monoclinic La4N2Se2S [C2/m], 300 K; ML-r2SCAN+rVV10; isotopically pure lattice thermal conductivity 4.0 W/(m K)
CuZnBeAlTe4 [I-4], temperature: 300; ML-r2SCAN+rVV10; mean lattice thermal conductivity with one isotope of each element at 300 K by the Boltzmann equation in r2SCAN 14.4 W/(m K)
trigonal Zr2Y6SrBa3O21 [P-3m1], 300 K; ML-r²SCAN; isotopically pure lattice thermal conductivity 2.97 W/(m K)
Cr2O2(SeO4) [I4/mmm]; ML-r²SCAN; mean lattice thermal conductivity with one isotope of each element at 300 K by the Boltzmann equation in r2SCAN 10.5 W/(m K)
Rb2BaGeTe4 [P3112], at 300 K; ML-r2SCAN+rVV10; isotopically pure lattice thermal conductivity 0.39 W/(m K)
In7AgSe9S7 [P21/m], at 300 K; ML-r2SCAN+rVV10; isotopically pure lattice thermal conductivity 0.93 W/(m K)
rhombohedral Y4Sr3O9 [R32], 300 K; ML-r²SCAN; isotopically pure lattice thermal conductivity 2.70 W/(m K)
monoclinic Hg3O2F2 [P21/c], 300 K; ML-r²SCAN; isotopically pure lattice thermal conductivity 1.21 W/(m K)